Rough figures, taken from calculations and perturbed at random.

The binding energy (positive if they attract) (between neutral defects) for Mg on Ti's site next to Nb on Ti's site in anatase TiO2 (I41/amd), according to approximate HSE06, is about 2.14 eV.
For Al on Si's site next to N on Si's site in diamond cubic Si (Fd-3m), we find the approximate HSE06 binding energy (positive if they attract) (between neutral defects) to be 2.2 eV.
Based on approximate HSE06, the binding energy (positive if they attract) (between neutral defects) for C(Ge)–Bi(Ge) in Ge (germanium) is estimated at 0.4 eV.
Modelling V(Si)–Au(Si) in Si (silicon) with approximate HSE06, one finds that the binding energy (positive if they attract) (between neutral defects) is about 2.4 eV.
Density functional theory with approximate HSE06 puts the binding energy (positive if they attract) (between neutral defects) for Sb(Si)–As(Si) in Si (silicon) at about -0.12 eV.
